Output of a DFT surrogate for real and hypothetical materials (not first-principles results)

LaZn(110) grown on AlInP2(100) [zincblende (110)] / ML-r2SCAN+rVV10 (remark: this method failed a lab check) / work of separation: 2.1 J/m²
Zr3Al3C5(0001) grown on BaZnOS(010) / ML-r2SCAN+rVV10 (remark: this method failed a lab check) / work of separation: 1.1 J/m²
Ni3Si(110) grown on ThSe2(001) / ML-r2SCAN+rVV10 (remark: this method failed a lab check) / work of separation: 2.4 J/m²
CrSb(10-10) grown on YZn(100), coincidence cell 3 / ML-r2SCAN+rVV10 (remark: this method failed a lab check) / work of separation: 2.5 J/m²
Nb(110) grown on YRh2(110) / ML-r2SCAN+rVV10 (remark: this method failed a lab check) / work of separation: 4.3 J/m²
Pd4S(100) grown on YAlO3(110) / ML-r2SCAN+rVV10 (remark: this method failed a lab check) / work of separation: 1.5 J/m²
Ag(100) grown on FeGa3(101) / ML-r2SCAN+rVV10 (remark: this method failed a lab check) / work of separation: 2.1 J/m²
Fm-3m Cs2PtCl6(100) on Pnnm CrB4(101) / ML-r2SCAN+rVV10 (remark: this method failed a lab check) / work of separation: 0.2 J/m²
Ta(111) grown on HfS2(0001) / ML-r2SCAN+rVV10 (remark: this method failed a lab check) / work of separation: 1.9 J/m²
WSe2(0001) grown on Ag2GeS3(100) / ML-r2SCAN+rVV10 (remark: this method failed a lab check) / work of separation: 0.3 J/m²
GdAlO3(100) grown on rhombohedral Ga2O3(10-11) / ML-r2SCAN+rVV10 (remark: this method failed a lab check) / work of separation: 2.4 J/m²
Al(100) grown on SiO2(001) (P41212) / ML-r2SCAN+rVV10 (remark: this method failed a lab check) / work of separation: 1.7 J/m²